The following values are all machine-learning estimates of the named functional's results, rather than calculations or measurements. Some random noise has been added.

Property: defect-pair binding energy (all species neutral, positive for attraction); system: an extra Cu atom between lattice sites as a nearest neighbour of the La-on-Hf substitution in HfO2 (P21/c); surrogate HSE06 value: 5.08 eV.
The surrogate HSE06 functional places the complex binding energy (sum of the two neutral formation energies minus that of the neutral pair) for the first-neighbour pair formed by one P atom in place of a host O atom and the S-on-O substitution in HfO2 (P21/c) at 0.69 eV.
For the interface between Pd(001) and baddeleyite-type ZrO2(-111) containing 5.6e14 atoms/cm² of H (remark: this method failed a lab check: a work of adhesion's change between two substrates), the relaxed work of separation at the surrogate r2SCAN+rVV10 level of theory is 1.2 J/m².
What does surrogate r2SCAN give for the best-site segregation energy of the C interstitial at the plane of contact between Os and Si(001) (remark: an idealized interface)? -3.09 eV.
Result for one Ti atom in place of a host B atom with Al at an interstitial site as its nearest neighbour in BAs, surrogate HSE06 level, defect binding energy (pair and separate parts all uncharged, positive means bound): 2.3 eV.
In the case of B substituting for Si at the buried interface of Nb3Ga2-covered Si(110) (remark: an idealized interface), the segregation energy (negative when the best interface site is more stable than a site inside the semiconductor) from surrogate r2SCAN is -1.1 eV.
The surrogate HSE06 result for the neutral-pair binding energy of Pt occupying one Si site with an interstitial F atom as its nearest neighbour in SiGe (F-43m) is 0.73 eV.
Modelling La substituting for Ge next to the Si vacancy in SiGe, ordered as zinc blende (the real alloy is random) with surrogate HSE06, one finds that the association energy (energy released on pairing, with all species neutral) is 3.16 eV.
If you need the pair dissociation energy (energy needed to split the neutral pair into isolated neutral defects) for TiO2 (I41/amd) containing an extra Mn atom between lattice sites and the Ru-on-Ti substitution as nearest neighbours, surrogate HSE06 gives 3.24 eV.
